Rough figures, taken from calculations and perturbed at random

compound, case, method, result
monoclinic HfO2, one Mg atom in place of a host Hf atom directly beside substitutional Zr on the Hf site, approximate HSE06, fixed-charge binding energy (q = 0) -0.07 eV
wurtzite GaN, 1NN complex of the Ge-on-Ga substitution with the V_Ga defect, approximate HSE06, binding energy of the +1 complex 0.26 eV
sapphire (Al2O3), interstitial H atom next to Hf substituting for Al, approximate HSE06, binding energy of the neutral pair 3.79 eV